Estimated by a model fitted to DFT

Within ML-estimated r2SCAN, selenium migration by the vacancy mechanism in Si3N4 (P63/m) (β-phase, on N's site, paired with a vacancy of N, charge +2) is found to have a migration barrier of 5.17 eV.